These calculated values have been blurred a little, so none is exact

Mg on Hf's site next to N on O's site in baddeleyite-type HfO2 was studied in approximate HSE06, where its binding energy (positive if they attract) (Mg_Hf(-2) + N_O(+2) → Mg_Hf–N_O(0)) equals 2.25 eV.